Machine-learned estimates follow: all values approximate what the named method would give, and none is a calculation or measurement. Some random noise has been added.

The ML-HSE06 hybrid DFT result for the association energy (neutral defects, positive means attraction) of a Se_O-Ca_Sc pair in cubic Sc2O3 is 0.7 eV.
What does ML-HSE06 hybrid DFT give for the pairing energy (isolated defects minus complex) for neutral pair from neutral constituents of the Li_i–Al_Ga center in CuAu-I ordered In0.5Ga0.5As (chemically ordered alloy)? 0.8 eV.
In the ML-r²SCAN+rVV10 description of Hf(0001) deposited over 3.0 atoms/nm² of O on Mo-terminated Mo3Si(110) (A15 type) (remark: this method has passed no lab check, and failed one on pairs that react), the relaxed work of separation (impurity left on the energetically preferred surface) is 3.6 J m⁻².
For the binding energy (positive if they attract) (between neutral defects) for a pair made of a ruthenium interstitial defect and sodium replacing silicon in zircon-type HfSiO4, the ML-HSE06 hybrid DFT value is 7.8 eV.
With ML-HSE06 hybrid DFT, the association energy (energy released on pairing) for neutral pair from neutral constituents for Cl on the O site paired with N on the O site (Cl_O–N_O) in cubic yttrium oxide is 4.10 eV.
Property: E_bind for neutral pair from neutral constituents (positive if bound); system: C at an interstitial site next to Cu at an interstitial site in Ge; ML-HSE06 hybrid DFT value: about 1.3 eV.
Going by ML-r²SCAN+rVV10, the work of separation (relaxed separated slabs minus the joined interface, per unit area, with the impurity on its preferred side) for the Sb(0001)/W2B(101) (CuAl2 type) boundary decorated with 3.0 atoms of O per square nanometre (remark: this method has passed no lab check, and failed one on pairs that react) should be 1.2 J m⁻².
[ML-HSE06 hybrid DFT] The association energy (neutral pair from neutral constituents, energy cost of separating the pair) for ruthenium in an interstitial position next to vanadium in an interstitial position in B3 aluminum arsenide is 1.7 eV.
If you need the interfacial segregation energy (energy at the preferred interface site, taking the semiconductor interior as zero) for substitutional B on the Ge site at the plane of contact between TiO2 and Ge(001) (remark: an idealized interface; a learned potential made the glass), ML-r2SCAN meta-GGA gives about -1.5 eV.
Applied to TiSi2(001) (C49 structure) covered first with a sheet density of 1.1e15 C atoms per cm² and then with TiN(001) (remark: this method has passed no lab check, and failed one on pairs that react), ML-r²SCAN+rVV10 gives the work of separation after relaxation as 0.7 J m⁻².
